Machine-learning estimates for materials that may not exist (not simulated directly):

ML-r2SCAN+U and HSE06 predicts that BaO (space group P6₃mc) has a static relative permittivity of 11.2.
ML-r2SCANh gives Sc₇Te₄AsO₂₅ (space group Cmce) a static relative permittivity of 15.8.
ML-r²SCAN gives NdSc(BO₃)₂ (space group R3̄) a static relative permittivity of 14.8.
ML-r2SCAN+U and HSE06 predicts that Mg₁₃CrNi₃O₂₀ (space group C2/m) has a static relative permittivity of 10.4.
ML-r²SCAN predicts that Cd₂SnSiN₄ (space group Pmn2₁) has a static relative permittivity of 11.8.
ML-r2SCAN and r2SCAN+rVV10 gives CaAl₂Te₂Se₂ (space group I4₁/a) a static relative permittivity of 14.5.
ML-r2SCAN and r2SCAN+rVV10 gives C₁₆H₁₃ClO₂S (space group P1̄) a static relative permittivity of 3.84.
ML-r2SCAN and HSE06 gives Fe₄BiO₇ (space group P2₁) a static relative permittivity of 20.6.
ML-r2SCANh predicts that Cd₂SnSiP₄ (space group I4̄) has a static relative permittivity of 11.9.
ML-r²SCAN gives SrTa₄Cd₇B₈O₃₀ (space group P3̄m1) a static relative permittivity of 18.3.
ML-r2SCAN+rVV10 and HSE06 predicts that CuBr₂ (space group C2/m) has a static relative permittivity of 7.1.
ML-r2SCANh predicts that CsZr₂N₃ (space group P6₃/mmc) has a static relative permittivity of 34.2.
ML-r²SCAN predicts that ReGaSi (space group P4/nmm) has a static relative permittivity of 46.0.
ML-r²SCAN predicts that ordered In₀.₈₇₅Al₀.₁₂₅P (space group F4̄3m) has a static relative permittivity of 12.0.
ML-r2SCAN and r2SCAN+rVV10 gives HgMg2O3 (space group Cmc21) a static relative permittivity of 9.8.
ML-r2SCAN and r2SCAN+rVV10 predicts that Sb2S3 (space group C2/m) has a static relative permittivity of 47.9.
ML-r²SCAN gives Sm(HCO₂)₃ (space group R3m) a static relative permittivity of 7.0.
ML-r²SCAN predicts that LiCuZnGeS4 (space group I-4) has a static relative permittivity of 8.7.
ML-r2SCAN and r2SCAN+rVV10 predicts that GeCdS₂ (space group P3m1) has a static relative permittivity of 15.5.
ML-r²SCAN predicts that Sn(OH)₂ (space group P2₁2₁2₁) has a static relative permittivity of 11.5.
ML-r2SCAN+U and HSE06 gives Cd₂ZrMoO₆ (space group P2₁/c) a static relative permittivity of 42.5.
ML-r²SCAN predicts that ZnInYSe₄ (space group I4̄) has a static relative permittivity of 12.2.
ML-r2SCANh predicts that AgYO2 (space group R-3m) has a static relative permittivity of 9.8.
ML-r2SCAN+U and HSE06 gives Fr₂LiFeF₆ (space group C2/m) a static relative permittivity of 8.9.